Predictions of a model fitted to DFT

Formula & Functional & Remark & Static dielectric constant \\
\hline
glassy S$_{33}$Ba$_{29}$As$_{28}$Se$_{10}$ & ML-r²SCAN & a learned potential made the glass & 14.7 \\
glassy Al$_{0.65}$La$_{0.27}$B$_{0.08}$O$_{0.25}$N$_{0.83}$ & ML-r²SCAN & a learned potential made the glass & 15.6 \\